Estimates, from a fitted model

For each compound: ML-estimated band gap [electron volts]; ML-estimated Debye temperature θ_D [K]; ML-estimated heat conductivity [W/(m K)]; ML-estimated high-frequency dielectric constant
Nd3WBr3O5.94S0.06 = 3.3, 289, 1.3, 4.6
Cs2ZnI4 (cesium tetraiodozincate) = 4.4, 95.2, 0.48, 3.2
Ir0.469Co0.201S2 = 1.3, 403, 7.4, 12
Br1 Fe1 S1 = 1.7, 208, 4.7, 6.3
B3 Lu4 O9 Rb1 = 5.3, 370, 2.9, 3.3
Li0.5Ga0.5Ge1.82N3Zn0.18 = 3.5, 584, 12, 4.7
Ca3Ga2P4 = 1.6, 369, 3.0, 9
Hf0.5Ti0.5Se2 = 0.31, 208, 2.7, 13
Ni0.595Cu0.255V2Se4 = 0.15, 269, 1.7, 17
In4Sn2.1Hf0.9O12 = 3.8, 445, 3.2, 4.1
In0.9Ga0.1Se = 1.3, 178, 3.5, 7.6
C4H6Cl4Tc = 3.1, 194, 1.9, 3.1
Te0.9Se0.1 (P3121, no. 152) = 0.45, 152, 1.5, 23
Ca4Ge0.96Si0.04N4 = 2.2, 476, 3.4, 5.1
Ag3.95Cu0.05TiSe4 = 1.3, 162, 0.31, 7.8
F6 Fe1 Li1 Sr1 = 4.2, 366, 2.5, 2.1
Ca2 F8 N1 Pb2 Rh1 = 2.5, 277, 0.8, 3.1
Sr0.96Ba0.04O = 5.5, 413, 5.2, 3.5
Cs2H8C16O2F2 (P21/c, no. 14) = 2.0, 235, 2.0, 3.0
In2 Se4 Sr1 = 2.4, 196, 1.1, 6.0
Ge0.24Pb0.76Se = 0.34, 170, 0.8, 20
Ba4 Ga4 Se12 Si1 = 2.6, 201, 0.67, 5.5
ErAs2BiO8 = 3.7, 369, 2.1, 4.1
Sr0.3Ca0.7MgNiP2O8 = 4.7, 601, 3.1, 2.8
SrSiP2 = 1.9, 330, 5.6, 8
Zn0.88Hg0.12Te = 1.6, 207, 2.3, 7.7
Sr0.3Ba0.7Fe2As2 = 0.26, 285, 2.2, 14
Co3 O15 Pr4 Rh3 = 0.61, 382, 2.9, 6.4
CuCSI0.008Br0.032N = 3.9, 256, 2.4, 4.2
Ir3B0.97Sb0.03O5 = 1.5, 387, 12, 7.9
Ge1 In2 Te4 = 0.74, 163, 0.69, 12
Zn0.93Mn0.07Te = 2.3, 215, 5.1, 7.4